ML estimates for possibly hypothetical materials (not simulated directly).

formula  space group  case  functional  remark  E$_{CBM}$ - E(0/+1) [eV]
cubic PRhSe  P2$_1$3  F$_{\mathrm{Se}}$  ML-hybrid DFT (HSE06)  further charges may be stable  0.23
Al4As3P  Pmm2  interstitial P  ML-r2SCAN+rVV10 with HSE06 band edges  further charges may be stable  1.01
cubic AsRuTa  F-43m  Ge$_{\mathrm{As}}$  ML-DD-RSH-CAM  further charges may be stable  1.24
tetragonal MgSTe$_2$Zn  P-4m2  Te$_{\mathrm{i}}$  ML-r2SCAN with HSE06 band edges  further charges may be stable  1.01
orthorhombic AlAuTe$_2$  Ibam  H$_{\mathrm{i}}$  ML-r2SCAN+rVV10 with HSE06 band edges  further charges may be stable  0.45
cubic Mg$_3$O$_4$Zn  Pm-3m  Ge$_{\mathrm{Mg}}$  ML-DD-RSH-CAM  further charges may be stable  1.51
tetragonal AgBaFSe  P4/nmm  V$_{\mathrm{Se}}$  ML-DD-RSH-CAM  further charges may be stable  1.80
tetragonal As$_2$BK$_3$  P4$_2$/mnm  V$_{\mathrm{As}}$  ML-r2SCAN with HSE06 band edges  further charges may be stable  0.49